ML estimates for materials that may not exist (not first-principles results)

With ML-r²SCAN, we obtain for Cu₆₆Zr₃₄ amorphous alloy (at.%) (remark: a learned potential made the glass) a ρ of 7.82 g cm⁻³. With an ML model of a dielectric-dependent hybrid + SOC, we obtain for NaSbO3/LaGaO3 on LaAlO3(001) (remark: this method failed a lab check) a valence band offset of NaSbO₃ with respect to LaGaO₃ of -0.95 eV. Calculations on single-layer bismuth selenide on an osmium(0001) electrode with ML-r2SCAN+rVV10 with HSE06 band edges (remark: this method failed a lab check) yield a Schottky barrier height for electrons of -0.65 eV. With ML-r²SCAN, we obtain for U₄Pt₁₁Ga₂₀ (C2/m, #12) an enthalpy of formation of -0.71 eV atom⁻¹. With ML-r²SCAN, we obtain for ordered As₂Te₁.₅Se₁.₅ (Cm, #8) (remark: without LO-TO splitting) a maximum zone-center phonon frequency (no LO-TO splitting) of 227 cm^-1. Calculations on RbK3Ga4Se6 (C2/m) with ML-HSE06 yield a predicted band gap Eg of 2.21 eV. Calculations on a film of tetragonal Zr₃Te(110) on orthorhombic molybdenum trioxide (100) with ML-r2SCAN+rVV10 with HSE06 band edges (remark: this method failed a lab check) yield a Schottky barrier height for electrons of 0.13 eV. Calculations on Cs₂Mg₂(SO₄)₃ (P2₁3, #198) with ML-HSE06 yield an electronic part of the relative permittivity (εel) of 2.40. With ML-r2SCAN+rVV10, we obtain for amorphous Cr51Hf49 oxide (remark: a learned potential made the glass) an energy of formation ΔEf of -2.87 eV atom⁻¹. With ML-r2SCAN+rVV10, we obtain for a rock-salt sodium iodide (110)/orthorhombic Ta₅B₆(010) junction (remark: this method failed a lab check) a work of separation W_sep of 0.78 J/m2. Calculations on the (202̄1) NiSb₂WO₆ surface (P6̄2m, #189) with ML-r²SCAN yield a surface energy γ of 0.49 J/m2. Calculations on NbNiRhZn (P4mm, #99) with ML-r²SCAN yield a bulk modulus B of 198 GPa. Calculations on Pm-3m FeCo(110) on P4/nmm AgLaOS(001), fit 3 with ML-r2SCAN+rVV10 with HSE06 band edges (remark: this method failed a lab check) yield a Schottky barrier height for electrons of 1.44 eV. Calculations on the (100) K₂MgBe₂Se₄ surface (C2/m, #12) with ML-r2SCAN+rVV10 yield a surface energy γ of 0.40 J/m2. Calculations on monolayer PtTe2 on Cr(100) with ML-r2SCAN+rVV10 with HSE06 band edges (remark: this method failed a lab check) yield a Schottky barrier height for electrons of 1.18 eV. With ML-r²SCAN, we obtain for a C₄₉-TiSi₂ contact on Ga₂AsSb(110) an interfacial energy per unit area (γ_int) of 1.01 J/m2. Calculations on a tetragonal copper gallium sulfide (110)/β-K₂SO₄(010) heterostructure with ML-r2SCAN+rVV10 with HSE06 band edges yield a valence band offset of CuGaS₂ with respect to K₂SO₄ of 3.31 eV. Calculations on Ce₄Ga₂Si₂Sn₂O₁₁ (Cc, #9) with ML-r²SCAN yield an average electron effective mass of 4.0 m₀. Calculations on BaSnOF₄ (Pbcm, #57) with ML-HSE06 yield an electronic part of the relative permittivity (εel) of 2.48. With ML-r2SCAN+rVV10 with HSE06 band edges, we obtain for Sb(0001) on BaO(001) (rock salt structure) a Schottky barrier height for electrons of 2.17 eV. With ML-r²SCAN, we obtain for NaIO₄ (I4₁/a, #88) a static dielectric constant of 8.0. With ML-r2SCAN with hybrid band edges, we obtain for amorphous Al0.7Ta0.3O1.8 on SiGe (remark: a learned potential made the glass; this method failed a lab check) a conduction-band offset ΔEc (Al₀.₇Ta₀.₃O₁.₈ minus SiGe) of 1.67 eV. With ML-DD-RSH-CAM, we obtain for N_O in PbNb₂O₆ (Pbam, #55) (remark: further charges may be stable) a transition level ε(+/0) measured from the VBM of 1.35 eV. Calculations on the (100) Dy₂Y₂In surface (P4/mbm, #127) with ML-r²SCAN yield a surface energy γ of 1.07 J/m2.